Learned estimates of DFT results for materials that may not exist

With ML-DFT-r2SCAN, we obtain for hexagonal Ca2P6As3 in No. 189 an interband imaginary permittivity ε″ at 1.5 eV of 2.94.